Machine-learning estimates, not calculations

Crystal, Case, Functional, Result
monoclinic Ga2O3, Fe_i interstitial beside S at an O site, surrogate HSE06, equilibrium binding energy at the conduction band's bottom 0.05 eV
low quartz (SiO2), interstitial Cu atom next to an extra N atom between lattice sites, ML-HSE06, "energy lowering upon pairing, Cu_i(+1) + N_i(0) → Cu_i–N_i(+1) 1.2 eV"